Machine-learning estimates, not calculations

Compound	Theory	Remark	Result
Pm-3m SrHg(111) on P63/mmc Co(0001)	estimated r²SCAN+rVV10	-	work per unit area to separate the interface into two free surfaces 2.09 J/m²
body-centered tetragonal In(001)/rhombohedral AlF3(10-14) stack	estimated r²SCAN+rVV10	this method failed a lab check: work of separation	work per unit area to separate the interface into two free surfaces 0.21 J/m²
hexagonal La(0001)/cubic ScPt(110) stack	estimated r²SCAN+rVV10	-	work per unit area to separate the interface into two free surfaces 2.11 J/m²
tetragonal BaSe3(100)/rhombohedral Ca2PI(0001) stack	estimated r²SCAN+rVV10	-	work per unit area to separate the interface into two free surfaces 0.7 J/m²
Mo(110) coating on CaTiO3(100) (orthorhombic perovskite structure)	estimated r²SCAN+rVV10	this method failed a lab check: a work of adhesion's change between two substrates	reversible work per unit area to separate the interface into two free surfaces 1.96 J/m²
cubic CsF(100)/tetragonal GeO2(101) stack	estimated r²SCAN+rVV10	-	work per unit area to separate the interface into two free surfaces 0.36 J/m²
fcc Pd(110)/hexagonal SrPd5(0001) stack	estimated r²SCAN+rVV10	-	work per unit area to separate the interface into two free surfaces 3.01 J/m²
tetragonal Zr2Ni(211)/hexagonal NbAu2(10-10) stack	estimated r²SCAN+rVV10	-	work per unit area to separate the interface into two free surfaces 4.43 J/m²
I4/mcm Hf2Si(211) on Cmcm ZrSi2(021)	estimated r²SCAN+rVV10	-	work per unit area to separate the interface into two free surfaces 3.21 J/m²
tetragonal Hf3Si2(110)/tetragonal Ta5Ge3(110) stack	estimated r²SCAN+rVV10	-	work per unit area to separate the interface into two free surfaces 4.51 J/m²
Cmce BaB2Se6(001) on I-42d CuAlSe2(110)	estimated r²SCAN+rVV10	-	work per unit area to separate the interface into two free surfaces 0.26 J/m²
hexagonal Ti2InN(0001)/fcc Rh(100) stack	estimated r²SCAN+rVV10	-	work per unit area to separate the interface into two free surfaces 6.53 J/m²
orthorhombic NiSi(001)/D022 NbGa3(001) stack	estimated r²SCAN+rVV10	-	work per unit area to separate the interface into two free surfaces 2.94 J/m²
tetragonal Rb2CaH4(001)/PbFCl-type CaHBr(001) stack	estimated r²SCAN+rVV10	-	work per unit area to separate the interface into two free surfaces 0.15 J/m²
fcc Ag(111)/cubic GeTe(100) stack	estimated r²SCAN+rVV10	this method failed a lab check: work of separation	work per unit area to separate the interface into two free surfaces 1.11 J/m²
orthorhombic FeP2(101)/cubic Si(100) stack	estimated r²SCAN+rVV10	-	work per unit area to separate the interface into two free surfaces 2.43 J/m²
Pc Ag2ZnSiS4(010) on Cmc21 K2Se3(110)	estimated r²SCAN+rVV10	-	work per unit area to separate the interface into two free surfaces 0.58 J/m²
cubic HoTe(100)/cubic PbS(100) stack	estimated r²SCAN+rVV10	this method failed a lab check: work of separation	work per unit area to separate the interface into two free surfaces 1.03 J/m²
Pnnm NiSb2(101) on P4/nmm LaOBr(001)	estimated r²SCAN+rVV10	this method failed a lab check: work of separation	work per unit area to separate the interface into two free surfaces 0.23 J/m²
antifluorite Rh2P(100)/B20 PdGa(100) stack	estimated r²SCAN+rVV10	-	work per unit area to separate the interface into two free surfaces 3.47 J/m²
Pa-3 CuS2(100) on P21/m HfTe3(001)	estimated r²SCAN+rVV10	-	work per unit area to separate the interface into two free surfaces 0.31 J/m²
B2 TiRe(110)/cubic LaPt2(100) stack	estimated r²SCAN+rVV10	-	work per unit area to separate the interface into two free surfaces 3.68 J/m²
P4/mmm FePd(101) on I4122 CdAs2(100)	estimated r²SCAN+rVV10	this method failed a lab check: work of separation	work per unit area to separate the interface into two free surfaces 1.73 J/m²
cubic ZrC(100)/hexagonal WC(10-11) stack	estimated r²SCAN+rVV10	-	work per unit area to separate the interface into two free surfaces 3.26 J/m²